Y₂Rb₃KO₅ [P2₁/m] | ML-r²SCAN+rVV10 | bulk modulus: 50 GPa
AuRbI₃(001) slab [I4/mmm], from the bulk band edges | ML-r²SCAN+rVV10 | ionisation energy: 5.3 eV
BaYCuO3 [P63/mmc], (10-12) surface | ML-r2SCAN meta-GGA | ionisation energy: 3.5 eV
Pb4Re6O19 [I23], O migration by the interstitial mechanism, path: the easiest | ML-r²SCAN on a learned potential's paths | E_m: 0.9 eV
Ir₃OsLu₂ [P6₃/mmc] | ML-r2SCAN meta-GGA | intrinsic resistivity at 300 K: 55 μΩ·cm
Nb₂Ta₂Mg₅N₁₀ [I4̄2d] | ML-r2SCAN meta-GGA | ΔE_f: -1.2 eV per atom
GaAs0.5Sb0.5/In0.0625Ga0.9375Sb on Al0.0625Ga0.9375Sb(110) | ML-HSE06 + spin-orbit coupling (remark: this method failed a lab check) | VBO (first layer relative to the second layer): -0.2 eV
Ca3Fe2Co4C6 [Fddd] | ML-r²SCAN, quasi-harmonic to first order | average linear CTE at room temperature (r2SCAN): 8 ppm/K
V₂O₉Se₂ [P2₁/c], Agᵢ | ML-r²SCAN+rVV10 with HSE06 band edges (remark: further charges may be stable) | ε(0/+) − E_v: 2.5 eV
SmAgSe₂ [I4̄2d] | ML-r²SCAN+rVV10 | r2SCAN-BTE orientationally averaged lattice thermal conductivity at room temperature in the isotopically pure limit: 0.5 W/m·K
MoN(101̄0)/AlP(110) | ML-r²SCAN+rVV10 with HSE06 band edges (remark: this method failed a lab check) | Schottky barrier Φ_n: 0.6 eV
pyrochlore Mn₂Lu₂O₇ | ML-r²SCAN+U and HSE06 | total (electronic + ionic) dielectric constant: 20